Formula & Functional & Remark & Schottky barrier to the conduction band [eV] \\
\hline
HfNi₂Ga on an α-Ga₂O₃ (112̄0) substrate & ML-r²SCAN with HSE06 band edges & this method failed a lab check & 0.30 \\
Mg₂La on a 3C-SiC (110) substrate & ML-r²SCAN with HSE06 band edges & this method failed a lab check & 0.61 \\
RuGa on a Si (110) substrate & ML-r²SCAN with HSE06 band edges & this method failed a lab check & 0.62 \\
CrSi on GaAs(001) & ML-r²SCAN with HSE06 band edges & this method failed a lab check & 0.65 \\
MgPd on a GaN (101̄0) substrate & ML-r²SCAN with HSE06 band edges & this method failed a lab check & 1.24 \\
RhO₂ on a Si (100) substrate, with Te segregation & ML-r²SCAN with HSE06 band edges & this method failed a lab check & 0.49 \\
TiRh3 on CdZnTe2(110) & ML-r²SCAN with HSE06 band edges & this method failed a lab check & 0.57 \\
MgY on GaAs(110) & ML-r²SCAN with HSE06 band edges & this method failed a lab check & 0.51 \\
RhBi on a Ge (100) substrate & ML-r²SCAN with HSE06 band edges & this method failed a lab check & 0.65 \\
ZrNi2Si2 on ZnO(0001) & ML-r²SCAN with HSE06 band edges & this method failed a lab check & -0.96 \\
Ru₂B₃ on a BeTe (001) substrate & ML-r²SCAN with HSE06 band edges & this method failed a lab check & 1.81 \\
ReSi on a diamond (110) substrate & ML-r²SCAN with HSE06 band edges & this method failed a lab check & 4.52 \\
Ca₂N on a Si (100) substrate, with P segregation & ML-r²SCAN with HSE06 band edges & this method failed a lab check & 0.40 \\
Nb₃Sn on a Ge (110) substrate & ML-r²SCAN with HSE06 band edges & this method failed a lab check & 0.52 \\
La₂Sn₅ on a Si (111) substrate, with O segregation & ML-r²SCAN with HSE06 band edges & this method failed a lab check & 0.48 \\
Ti3SiC2 on GaN(000-1) & ML-r²SCAN with HSE06 band edges & this method failed a lab check & 0.30 \\